Values estimated by a neural network for possibly hypothetical materials (not calculations).

Q: What does ML-r2SCAN give for Zn4Se3S in I-42m?
A: The elastic shear modulus is 31.4 GPa.

Q: What does ML-HSE06 + spin-orbit coupling give for the junction between In0.3125Al0.6875As0.5625P0.4375 and Si, (001) orientation, at the in-plane lattice constant of Al0.6875Ga0.3125As (remark: this method failed a lab check)?
A: The CBO (second layer relative to the first layer) is -0.70 eV.

Task: estimate the ML-HSE06 result for the point defect Va_Nb in PbBi2Nb2O9 in Pmna (remark: further charges may be stable).
Answer: (0/-) thermodynamic transition level above the valence band edge 0.82 eV

Task: estimate the ML-r2SCAN result for the (11-20) Ca2Cu6Sb surface in R-3m.
Answer: workfunction 3.67 eV